These calculated values have been blurred a little, so none is exact.

The approximate r2SCAN meta-GGA data give the energy relative to the main interface site (in place of Ge, in the interior of Ge) for selenium substituted for germanium or silicon at the interface of Ge grown on Si(111) (1.95 × 10¹⁴ atoms per square centimeter) as about 0.2 eV.
As for Ga in place of Ge or Si at the interface of Ge on Si(001) (1.69×10¹⁴ per cm²), the energy relative to the main interface site (in place of Ge, in the second atomic layer of Ge) with approximate HSE06 hybrid DFT comes out at -0.07 eV.
We report the approximate HSE06 hybrid DFT energy relative to the main interface site (in place of Ga, in the fourth atomic layer of GaAs) for B in place of Ga or In at the interface of In0.5Ga0.5P on GaAs(001) (1.56×10¹⁴ per cm²) as -0.05 eV.
For a substitutional B impurity (Ga or In site) at the In0.5Ga0.5As/InP(001) interface (1.43 × 10¹⁴ atoms per square centimeter), the energy relative to the main interface site (in place of Ga, in the second atomic layer of In0.5Ga0.5As) expected from approximate r2SCAN meta-GGA is 0.1 eV.
[approximate r2SCAN meta-GGA] The energy relative to the main interface site (in place of Ga, in the second atomic layer of In0.5Ga0.5As) for Si_Al, Si_Ga or Si_In at the In0.5Al0.5As/In0.5Ga0.5As(001) interface (1.44 × 10¹⁴ atoms per square centimeter) is about 0.10 eV.
What does approximate HSE06 hybrid DFT give for the energy relative to the main interface site (in place of Ge, in the interior of Ge) of beryllium substituted for germanium or silicon at the interface of Ge grown on Si(001) (1.69 × 10¹⁴ atoms per square centimeter)? about -0.23 eV.
Note on gallium occupying Ge or Si lattice sites at the interface of Si0.75Ge0.25 on (110)-oriented silicon (1.19 × 10¹⁴ atoms per square centimeter) (remark: the alloy is an ordered stand-in): energy relative to the main interface site (in place of Si, in the first atomic layer of Si) with approximate r2SCAN meta-GGA is 0.06 eV.
For a substitutional Mg impurity (Ga or In site) at the In0.5Ga0.5As/InP(001) interface (1.43 × 10¹⁴ atoms per square centimeter), the energy relative to the main interface site (in place of In, in the interior of In0.5Ga0.5As) at the approximate r2SCAN meta-GGA level of theory is about 0.1 eV.
In this work, the energy relative to the main interface site (in place of Ga, in the fourth atomic layer of GaAs) for Si in place of Al or Ga at the interface of AlAs on GaAs(001) (1.56×10¹⁴ per cm²) at the approximate HSE06 hybrid DFT level is about 0.08 eV.
In the case of Sn_Si at the GaP/Si(001) heterointerface (1.69 × 10¹⁴ atoms per square centimeter), the energy relative to the main interface site (in place of Si, in the third atomic layer of Si) from approximate r2SCAN meta-GGA is about 0.1 eV.
